Estimated by a model fitted to DFT

formula	case	theory	result
beta-Ga2O3	Se_O-Be_i pair	estimated HSE06	energy released by the reaction Se_O(+2) + Be_i(+2) → Se_O–Be_i(+4) -0.96 eV
hafnon, HfSiO4	La at a Hf site next to Re at a Hf site	ML-predicted HSE06	binding energy associated with La_Hf(-1) + Re_Hf(+1) → La_Hf–Re_Hf(0) 0.4 eV